Rough figures, taken from calculations and perturbed at random

monoclinic ZrO2, complex of the C-on-O substitution and one Nb atom in place of a host Zr atom at nearest-neighbour separation / approximate HSE06 / transition level above valence band (+3/-1): 2.11 eV
4H-SiC, B_Si-O_i complex / approximate HSE06 (remark: B_Si–O_i(+1) can rearrange into a lower defect; B_Si–O_i can rearrange into a lower defect) / energy of the +1/0 transition above the valence band top: 0.9 eV